crystal & space group & case & functional & remark & result \\
\hline
melt-quenched amorphous Zr$_{0.38}$Hf$_{0.33}$La$_{0.29}$O$_{1.855}$ & - & - & ML-r²SCAN+rVV10 & a learned potential made the glass & formation energy -3.74 eV/atom \\
W$_4$Hg$_3$S$_8$ & R3m & sulfur antisite on the tungsten site & ML-r²SCAN+rVV10 with HSE06 band edges & further charges may be stable & (0/+1) level relative to the valence band maximum 0.26 eV \\
GaAs/In$_{0.625}$Ga$_{0.375}$As interface, coherently strained to (001)-oriented GaAs$_{0.8125}$P$_{0.1875}$ & - & - & ML-HSE06+SOC & this method failed a lab check & VBO (first layer − the second layer) -0.24 eV \\
Rb$_2$MnSO$_4$Cl$_3$ & P2$_1$/c & - & ML-HSE & - & predicted bandgap 2.82 eV \\
AgZn$_2$GeF$_{12}$ & R$\bar{3}$ & - & ML-HSE & - & ε$_∞$ 2.90 \\
film of tetragonal Hf$_3$Te$_2$ (001) on tetragonal AlGaAs$_2$ (001) [zincblende (100)] & - & - & ML-r²SCAN+rVV10 & this method failed a lab check & interface separation energy 0.38 J/m² \\
Sr2Te5Cl2 & P-4m2 & (104) surface & ML-r²SCAN+D4 & - & workfunction 4.44 eV \\
ordered Cs$_{0.5}$Rb$_{0.5}$ReO$_4$ & R$\bar{3}$m & cesium antisite on the rubidium site, growth conditions giving the lowest defect formation energy & ML-r²SCAN with HSE06 band edges & further charges may be stable & E$_{form}$ (E$_F$ at midgap) 0.17 eV \\